{"compound": "Si(110) covered by WIr3, with Pt segregated at the interface", "method": "ML-r2SCAN with HSE06 band edges", "remark": "this method failed a lab check", "n-type barrier height [eV]": 0.72}
{"compound": "Pt7Cu on AlGaN2(0001)", "method": "ML-r2SCAN with HSE06 band edges", "remark": "this method failed a lab check", "n-type barrier height [eV]": 2.48}
{"compound": "ZnO(0001) covered by Rh2Sn", "method": "ML-r2SCAN with HSE06 band edges", "remark": "this method failed a lab check", "n-type barrier height [eV]": -0.04}
{"compound": "ZnO(10-10) covered by Ru2Si", "method": "ML-r2SCAN with HSE06 band edges", "remark": "this method failed a lab check", "n-type barrier height [eV]": -0.12}
{"compound": "BeTe(001) covered by ScNiSi", "method": "ML-r2SCAN with HSE06 band edges", "remark": "this method failed a lab check", "n-type barrier height [eV]": 1.65}
{"compound": "H-terminated diamond(001) covered by Pd3Pb", "method": "ML-r2SCAN with HSE06 band edges", "remark": "this method failed a lab check", "n-type barrier height [eV]": 4.85}
{"compound": "GaN(10-10) covered by YGe", "method": "ML-r2SCAN with HSE06 band edges", "remark": "this method failed a lab check", "n-type barrier height [eV]": 0.99}
{"compound": "InGaAs2(001) covered by TaNi3", "method": "ML-r2SCAN with HSE06 band edges", "remark": "this method failed a lab check", "n-type barrier height [eV]": 0.01}
{"compound": "InAlAs2(110) covered by PdBi2", "method": "ML-r2SCAN with HSE06 band edges", "remark": "this method failed a lab check", "n-type barrier height [eV]": 0.66}
{"compound": "Cd2SeTe(001) covered by LaS", "method": "ML-r2SCAN with HSE06 band edges", "remark": "this method failed a lab check", "n-type barrier height [eV]": -0.14}
{"compound": "β-Ga2O3(100) covered by PdSn4", "method": "ML-r2SCAN with HSE06 band edges", "remark": "this method failed a lab check", "n-type barrier height [eV]": 0.66}
{"compound": "Y5Si3 on 4H-SiC(0001)", "method": "ML-r2SCAN with HSE06 band edges", "remark": "this method failed a lab check", "n-type barrier height [eV]": 1.07}
{"compound": "Si(111) covered by V3Sb", "method": "ML-r2SCAN with HSE06 band edges", "remark": "this method failed a lab check", "n-type barrier height [eV]": 0.37}
{"compound": "GaP(001) covered by HfNi2Ga", "method": "ML-r2SCAN with HSE06 band edges", "remark": "this method failed a lab check", "n-type barrier height [eV]": 1.06}
{"compound": "Ca5Si3 on Ge(001)", "method": "ML-r2SCAN with HSE06 band edges", "remark": "this method failed a lab check", "n-type barrier height [eV]": 0.45}
{"compound": "Si(001) covered by Ni3Sn4", "method": "ML-r2SCAN with HSE06 band edges", "remark": "this method failed a lab check", "n-type barrier height [eV]": 0.60}
{"compound": "ZnO(000-1) covered by NiAs", "method": "ML-r2SCAN with HSE06 band edges", "remark": "this method failed a lab check", "n-type barrier height [eV]": 0.47}
{"compound": "InAlP2(001) covered by Pd3Sc", "method": "ML-r2SCAN with HSE06 band edges", "remark": "this method failed a lab check", "n-type barrier height [eV]": 1.02}
{"compound": "GaN(10-10) covered by ErS", "method": "ML-r2SCAN with HSE06 band edges", "remark": "this method failed a lab check; 4f levels left out", "n-type barrier height [eV]": 0.77}
{"compound": "AlP(001) covered by Ta3B4", "method": "ML-r2SCAN with HSE06 band edges", "remark": "this method failed a lab check", "n-type barrier height [eV]": 0.65}
{"compound": "Ni2In3 on Ge(110)", "method": "ML-r2SCAN with HSE06 band edges", "remark": "this method failed a lab check", "n-type barrier height [eV]": 0.61}
{"compound": "AlN(10-10) covered by SrSi", "method": "ML-r2SCAN with HSE06 band edges", "remark": "this method failed a lab check", "n-type barrier height [eV]": 2.23}
{"compound": "RuGa on AlGaN2(0001)", "method": "ML-r2SCAN with HSE06 band edges", "remark": "this method failed a lab check", "n-type barrier height [eV]": 1.77}
{"compound": "InAs(001) covered by Sc2Pt", "method": "ML-r2SCAN with HSE06 band edges", "remark": "this method failed a lab check", "n-type barrier height [eV]": -0.57}